Within ML-HSE06 with spin–orbit coupling, MgS0.375Se0.625/InP on InAs(001) (remark: this method failed a lab check) is found to have an electron barrier from the first layer into the second of -0.93 eV.
Within ML-HSE06 with spin–orbit coupling, AlAs/In0.5625Al0.4375P on In0.1875Ga0.8125As(001) (remark: this method failed a lab check) is found to have an electron barrier from the first layer into the second of 0.07 eV.
the SiGe (Ge content 87.5%)–GaAsP (P content 6.25%) heterointerface, (001) orientation, at the in-plane lattice constant of InSb was studied in ML-HSE06 with spin–orbit coupling (remark: this method failed a lab check), where its electron barrier from the first layer into the second equals 0.14 eV.
the GaAs–AlAsP (P content 43.75%) heterointerface, (001) orientation, at the in-plane lattice constant of In0.6875Al0.3125P was studied in ML-HSE06 with spin–orbit coupling (remark: this method failed a lab check), where its electron barrier from the first layer into the second equals 0.02 eV.
Within ML-HSE06 with spin–orbit coupling, the InGaAs (In content 31.25%)–SiGe (Ge content 28.125%) heterointerface, (001) orientation, at the in-plane lattice constant of GaP (remark: this method failed a lab check) is found to have an electron barrier from the first layer into the second of -0.09 eV.
the InAlAs (In content 50%)–In0.0625Al0.875Ga0.0625As heterointerface, (001) orientation, at the in-plane lattice constant of GaAs was studied in ML-HSE06 with spin–orbit coupling (remark: this method failed a lab check), where its electron barrier from the first layer into the second equals 0.06 eV.
Within ML-HSE06 with spin–orbit coupling, In0.9375Al0.0625As/In0.8125Al0.1875P on GaAs(001) (remark: this method failed a lab check) is found to have an electron barrier from the first layer into the second of 0.65 eV.
the HgO–AlGaN (Al content 50%) heterointerface, (10−10) orientation, at the in-plane lattice constant of ZnO was studied in ML-HSE06 with spin–orbit coupling (remark: this method failed a lab check), where its electron barrier from the first layer into the second equals 1.47 eV.
the AlAsSb (Sb content 93.75%)–InAs heterointerface, (001) orientation, at the in-plane lattice constant of Al0.125Ga0.875Sb was studied in ML-HSE06 with spin–orbit coupling (remark: this method failed a lab check), where its electron barrier from the first layer into the second equals -1.41 eV.
Within ML-HSE06 with spin–orbit coupling, GaAs0.6875Sb0.3125/ZnS0.125Se0.875 on GaAs(110) (remark: this method failed a lab check) is found to have an electron barrier from the first layer into the second of -0.03 eV.
Within ML-HSE06 with spin–orbit coupling, the SiSn (Sn content 12.5%)–SiGe (Ge content 12.5%) heterointerface, (001) orientation, at the in-plane lattice constant of Si0.21875Ge0.78125 (remark: this method failed a lab check) is found to have an electron barrier from the first layer into the second of -0.19 eV.
Within ML-HSE06 with spin–orbit coupling, the AlGaAs (Al content 12.5%)–GaAsSb (Sb content 87.5%) heterointerface, (001) orientation, at the in-plane lattice constant of InP (remark: this method failed a lab check) is found to have an electron barrier from the first layer into the second of 0.47 eV.
Within ML-HSE06 with spin–orbit coupling, the Hg0.25Zn0.75S0.1875Se0.8125–GaAsP (P content 50%) heterointerface, (001) orientation, at the in-plane lattice constant of InP (remark: this method failed a lab check) is found to have an electron barrier from the first layer into the second of 0.37 eV.
Within ML-HSE06 with spin–orbit coupling, the Al0.6875Ga0.3125As0.5P0.5–In0.6875Al0.125Ga0.1875As0.5P0.5 heterointerface, (110) orientation, at the in-plane lattice constant of InP (remark: this method failed a lab check) is found to have an electron barrier from the first layer into the second of -0.24 eV.
Within ML-HSE06 with spin–orbit coupling, the Al0.9375Ga0.0625As0.125P0.875–AlAsP (P content 31.25%) heterointerface, (001) orientation, at the in-plane lattice constant of AlAs0.6875P0.3125 (remark: this method failed a lab check) is found to have an electron barrier from the first layer into the second of 0.21 eV.
the GaAs–In0.25Ga0.75As0.625P0.375 heterointerface, (001) orientation, at the in-plane lattice constant of AlP was studied in ML-HSE06 with spin–orbit coupling (remark: this method failed a lab check), where its electron barrier from the first layer into the second equals -0.09 eV.
Within ML-HSE06 with spin–orbit coupling, AlSb/InAs0.6875P0.3125 on GaSb(110) (remark: this method failed a lab check) is found to have an electron barrier from the first layer into the second of -1.32 eV.
Within ML-HSE06 with spin–orbit coupling, the SiGe (Ge content 96.875%)–SiSn (Sn content 12.5%) heterointerface, (001) orientation, at the in-plane lattice constant of Si0.5Ge0.5 (remark: this method failed a lab check) is found to have an electron barrier from the first layer into the second of -0.41 eV.
Within ML-HSE06 with spin–orbit coupling, the In0.375Ga0.625As0.5625P0.4375–In0.25Al0.75As0.6875P0.3125 heterointerface, (001) orientation, at the in-plane lattice constant of GaAs (remark: this method failed a lab check) is found to have an electron barrier from the first layer into the second of 0.24 eV.
Within ML-HSE06 with spin–orbit coupling, the AlP–In0.125Al0.875As0.1875Sb0.8125 heterointerface, (110) orientation, at the in-plane lattice constant of In0.1875Ga0.8125P (remark: this method failed a lab check) is found to have an electron barrier from the first layer into the second of -0.21 eV.
In0.5Al0.3125Ga0.1875As/In0.4375Al0.375Ga0.1875As on GaP0.25Sb0.75(110) was studied in ML-HSE06 with spin–orbit coupling (remark: this method failed a lab check), where its electron barrier from the first layer into the second equals 0.06 eV.
the In0.5Al0.125Ga0.375As–In0.3125Al0.5625Ga0.125P heterointerface, (110) orientation, at the in-plane lattice constant of GaAs was studied in ML-HSE06 with spin–orbit coupling (remark: this method failed a lab check), where its electron barrier from the first layer into the second equals 0.32 eV.
Within ML-HSE06 with spin–orbit coupling, Al0.8125Ga0.1875P/GaAs0.375P0.625 on In0.25Ga0.75As(001) (remark: this method failed a lab check) is found to have an electron barrier from the first layer into the second of 0.32 eV.
the ZnSeTe (Te content 81.25%)–GaAs heterointerface, (110) orientation, at the in-plane lattice constant of InP was studied in ML-HSE06 with spin–orbit coupling (remark: this method failed a lab check), where its electron barrier from the first layer into the second equals -1.10 eV.
Within ML-HSE06 with spin–orbit coupling, Si0.5Ge0.5/Si0.46875Ge0.4375Sn0.09375 on Si0.75Ge0.25(001) (remark: this method failed a lab check) is found to have an electron barrier from the first layer into the second of -0.05 eV.
Within ML-HSE06 with spin–orbit coupling, the In0.125Ga0.875As0.375Sb0.625–GaPSb (Sb content 68.75%) heterointerface, (001) orientation, at the in-plane lattice constant of InAs (remark: this method failed a lab check) is found to have an electron barrier from the first layer into the second of 0.20 eV.
Within ML-HSE06 with spin–orbit coupling, the In0.0625Ga0.9375As0.75P0.25–SiGe (Ge content 21.875%) heterointerface, (110) orientation, at the in-plane lattice constant of GaAs (remark: this method failed a lab check) is found to have an electron barrier from the first layer into the second of -0.33 eV.
the InGaAs (In content 75%)–InGaP (In content 75%) heterointerface, (001) orientation, at the in-plane lattice constant of AlAs0.25Sb0.75 was studied in ML-HSE06 with spin–orbit coupling (remark: this method failed a lab check), where its electron barrier from the first layer into the second equals 0.48 eV.
Within ML-HSE06 with spin–orbit coupling, the InGaAs (In content 93.75%)–Al0.625Ga0.375As0.0625Sb0.9375 heterointerface, (001) orientation, at the in-plane lattice constant of InAs0.75Sb0.25 (remark: this method failed a lab check) is found to have an electron barrier from the first layer into the second of 1.36 eV.
the AlGaN (Al content 81.25%)–InGaN (In content 12.5%) heterointerface, (0001) orientation, at the in-plane lattice constant of ZnO was studied in ML-HSE06 with spin–orbit coupling (remark: this method failed a lab check), where its electron barrier from the first layer into the second equals -1.27 eV.
Within ML-HSE06 with spin–orbit coupling, GaAs0.625P0.375/In0.0625Al0.875Ga0.0625As0.8125Sb0.1875 on GaAs(001) (remark: this method failed a lab check) is found to have an electron barrier from the first layer into the second of -0.13 eV.
GaAs0.375P0.625/In0.5625Ga0.4375As on GaP(001) was studied in ML-HSE06 with spin–orbit coupling (remark: this method failed a lab check), where its electron barrier from the first layer into the second equals -0.63 eV.